All results below come from a machine-learned surrogate that estimates what the named method would give; none is a calculation or measurement. Some random noise has been added.

With exchange and correlation described by ML-predicted HSE06, the pairing energy (isolated neutral defects minus neutral pair, positive if bound) for an interstitial B atom immediately neighbouring the Bi-on-Sc substitution in Sc2O3 (Ia-3) is about 0.8 eV.
Next is substitutional W on the La site and a single vanadium interstitial on neighbouring sites in LaAlO3, where ML-predicted HSE06 puts the neutral-state binding energy at 4.8 eV.
Turning to the first-neighbour pair formed by an extra Cr atom between lattice sites and an extra Nb atom between lattice sites in GaN, the ML-predicted HSE06 complex binding energy (sum of the two neutral formation energies minus that of the neutral pair) amounts to about 2.52 eV.
ML-predicted HSE06 predicts the binding energy for the first-neighbour pair formed by substitutional Se on the Te site and a vacancy on the Te sublattice in CdTe (F-43m) (remark: all defects neutral) to be 0.32 eV.
